Machine-learning estimates, not calculations

At the estimated DFT-HSE06 level, the Ti(W)–V(W) center in 2H-WSe₂ (remark: shallow levels aren't counted) shows a charge-state transition level (3-/2-) referenced to the VBM of 1.34 eV. According to ML-estimated DFT-HSE06, interstitial H next to interstitial Na in monoclinic HfO2 (space group P21/c) has an association energy ((Hᵢ–Naᵢ)× formed from Hᵢ′ + Naᵢ•, positive means attraction) of 0.54 eV. According to surrogate DFT-HSE06, interstitial Cl next to interstitial O in diamond cubic Si (space group Fd-3m) has an association energy (Fermi energy at the conduction band edge, positive means attraction) of 0.65 eV. At the ML-DFT-HSE06 level, Sc on Ga's site next to Zr on Ga's site in beta-Ga2O3 (space group C2/m) shows an association energy (Fermi energy at mid-gap, positive means attraction) of 0.08 eV. According to surrogate DFT-HSE06, the S(N)–Beᵢ center in wurtzite AlN (space group P6₃mc, No. 186) has an association energy (Fermi energy at the valence band edge, positive means attraction) of -1.17 eV. According to estimated DFT-HSE06, the Ti(La)–Fᵢ center in rhombohedral LaAlO₃ (remark: shallow levels aren't counted) has a charge-state transition level (+/2+) referenced to the VBM of 0.38 eV. According to ML-predicted DFT-r2SCAN, vacancy-mediated Hf diffusion on the Ge sublattice in Ge (space group Fd-3m, No. 227) (diamond-cubic, charge state +2) has a migration barrier of 1.51 eV. According to ML-estimated DFT-r2SCAN, diffusion of interstitial Cr in N2 O1 Si2 (space group Cmc2₁, No. 36) (orthorhombic, charge state 0) has a migration barrier of 0.51 eV. At the ML-DFT-HSE06 level, a Li dopant on a Zr site next to vanadium at an interstitial site in O4 Si1 Zr1 (space group I4₁/amd, No. 141) shows an association energy ((Li(Zr)–vanadiumᵢ)• formed from Li(Zr)′′ + vanadiumᵢ•••, positive means attraction) of 4.13 eV. According to ML-DFT-HSE06, the F(S)–Se(S) center in 2H-MoS₂ has an association energy (Fermi energy at the valence band edge, positive means attraction) of 0.03 eV. At the ML-predicted DFT-HSE06 level, the N(O)–Nᵢ center in cubic Y₂O₃ shows an association energy ((N(O)–Nᵢ)′′ formed from N(O)′ + Nᵢ′, positive means attraction) of 0.08 eV. At the estimated DFT-HSE06 level, the As(C)–Pt(C) center in cubic diamond (C) shows an association energy ((As(C)–Pt(C))× formed from As(C)• + Pt(C)′, positive means attraction) of 1.83 eV. At the ML-estimated DFT-HSE06 level, the Ag(Ga)–Mg(Ga) center in zincblende GaAs (remark: shallow levels aren't counted) shows a charge-state transition level (2-/-) referenced to the VBM of 0.47 eV. According to ML-predicted DFT-HSE06, Sc on Si's site next to a vacancy of Si in beta-Si3N4 (space group P63/m) (remark: shallow levels aren't counted) has a charge-state transition level (5-/4-) referenced to the VBM of 3.85 eV. At the ML-estimated DFT-HSE06 level, the I(O)–Fᵢ center in rutile (TiO₂) shows an association energy ((I(O)–Fᵢ)× formed from I(O)• + Fᵢ′, positive means attraction) of 0.32 eV. At the estimated DFT-HSE06 level, the Li(Zn)–Zr(Ga) center in Ga1 In1 O4 Zn1 (space group P2/m, No. 10) (an ordered alloy) shows an association energy (neutral defects, positive means attraction) of 2.9 eV.